About these data: all values are estimated by a machine-learned model of the named method and are neither calculated nor measured. Some random noise has been added.

Checked the ML-estimated r2SCAN relaxed film-substrate work of separation for Ir(111) in contact with ZnGa2O4(001) (spinel structure) across an interface containing Cl at a dose of 1.2e15 cm^-2 (remark: not checked against measurements) and got 0.4 J/m².
The value we adopt for the ML-estimated r2SCAN film-substrate work of separation (including relaxation, with the impurity remaining on the surface where it is more stable) of a layer of Au(111) on a substrate of SrMoO4(001) (scheelite structure) with C at 1.07 monolayer coverage sandwiched between them (remark: not checked against measurements) is 0.13 J/m2.
The short answer is that the ML-estimated r2SCAN+rVV10 relaxed separation work (lower of the values for leaving the impurity on the film or on the substrate) for the Li(110)/ZnO(10-10) (wurtzite structure) interface after the addition of Cr at 1/2 monolayer coverage (remark: this method failed a lab check: a work of adhesion's change between two substrates) is 2.1 J/m².
In this work, the relaxed film-substrate work of separation for the interface between Ir(001) and Y2O3(110) (bixbyite structure) containing 1.1e15 B atoms per square centimetre (remark: this method failed a lab check: a work of adhesion's change between two substrates) at the ML-estimated r2SCAN+rVV10 level is about 2.1 J/m2.
The entry for Au(001) in contact with FeSi-type CoSi(110) across an interface containing 3.7 Si atoms per square nanometre (remark: this method has passed no lab check, and failed one on pairs that react) records the ML-estimated r2SCAN+rVV10 relaxed separation work as about 2.4 J/m2.
Method: ML-estimated r2SCAN+rVV10; property: relaxed interfacial work of separation; structure: Pd(111) on WC-ended W2C(110) (ζ-Fe2N structure) with S at an areal density of 6.7 nm^-2 trapped beneath the film (remark: this method has passed no lab check, and failed one on pairs that react); value: 1.9 J/m².
This section concerns an overlayer of Cu3Au(111) on fluorite-type CaF2(111) with 1.0e15 Zr atoms per square centimetre at the buried interface (remark: this method failed a lab check: a work of adhesion's change between two substrates), whose interfacial work of separation in ML-estimated r2SCAN+rVV10 is 1.4 J/m².
When W(110) on Ta-ended tungsten carbide-type TaN(10-12) with 0.92 ML of N where the two meet (remark: this method has passed no lab check, and failed one on pairs that react) is treated with ML-estimated r2SCAN+rVV10, the work of separation (relaxed, with the impurity staying on whichever surface gives the lower energy) is about 4.0 J/m².
The ML-estimated r2SCAN+rVV10 relaxed separation work (lower of the values for leaving the impurity on the film or on the substrate) for α-cristobalite-type SiO2(111) coated with Cr(110), with Al at a dose of 1.0e15 cm^-2 at the boundary (remark: this method failed a lab check: a work of adhesion's change between two substrates) is 1.83 J/m².
ML-estimated r2SCAN | CrB-type NbB(010) coated with Pb(111), with a sheet density of 8.8e14 S atoms per cm² at the boundary (remark: not checked against measurements) | work of separation | 0.2 J/m²
With exchange and correlation described by ML-estimated r2SCAN+rVV10, the separation energy per unit area (after relaxation, impurity kept on the side that minimizes the energy) for a layer of Ta(110) on a substrate of ZrO2(101) (tetragonal zirconia structure) with an amount of S equivalent to 0.89 ML sandwiched between them (remark: this method failed a lab check: a work of adhesion's change between two substrates) is 0.3 J/m2.
Next is the Ru(0001)-on-LiF(001) (rock salt structure) interface carrying N at 5.8 atoms per nm² (remark: this method failed a lab check: a work of adhesion's change between two substrates), where ML-estimated r2SCAN+rVV10 puts the impurity-modified work of separation at 0.6 J/m².
Density functional theory with ML-estimated r2SCAN+rVV10 puts the relaxed work of separation (impurity left on the energetically preferred surface) for the Sr(001)/ZrC(001) (rock salt structure) interface after the addition of O at a coverage of 1.38 ML (remark: this method has passed no lab check, and failed one on pairs that react) at 0.2 J/m2.
